Machine-learning estimates, not calculations

crystal & method & remark & W_sep [J/m2] \\
\hline
LaZn(111) (Pm-3m) on a ZrN(100) (Fm-3m) substrate & ML-predicted r2SCAN+rVV10 & - & 1.9 \\
Re(0001) (P6_3/mmc) on a CdS(11-20) (P6_3mc) substrate & ML-predicted r2SCAN+rVV10 & this method failed a lab check: work of separation & 2 \\
PtGe2(010) (Pnnm) on a Mo2N(100) (I4_1/amd) substrate & ML-predicted r2SCAN+rVV10 & - & 2.5 \\
TaO2(101) (P4_2/mnm) on a Hf3Al3C5(0001) (P6_3/mmc) substrate & ML-predicted r2SCAN+rVV10 & - & 2.5 \\
AlB2(10-12) (P6/mmm) on a Zn2SnO4(100) (Imma) [spinel (110)] substrate & ML-predicted r2SCAN+rVV10 & this method failed a lab check: work of separation & 2.2 \\
P-421m BaS3(100) on P63mc InN(0001)B & ML-predicted r2SCAN+rVV10 & - & 1.4 \\
VB2(10-12) (P6/mmm) on a ScSe(100) (Fm-3m) substrate & ML-predicted r2SCAN+rVV10 & - & 2.1 \\
Pnma NiSi(111) on R-3m RbSmS2(10-14) & ML-predicted r2SCAN+rVV10 & this method failed a lab check: work of separation & 1.2 \\
Sc(0001) deposited on GeO2(100) (rutile structure) & ML-predicted r2SCAN+rVV10 & this method failed a lab check: a work of adhesion's change between two substrates & 6.3 \\
Cmcm VB(111) on P21/c As2Se3(010) & ML-predicted r2SCAN+rVV10 & this method failed a lab check: work of separation & 1.8 \\
NbP(103) (I4_1md) on a ZnS(0001)A (P6_3mc) substrate & ML-predicted r2SCAN+rVV10 & this method failed a lab check: work of separation & 1 \\
Ag2ZnSiS4(010) (Pc) on a GdNbO4(22-1) (C2/c) substrate & ML-predicted r2SCAN+rVV10 & - & 1 \\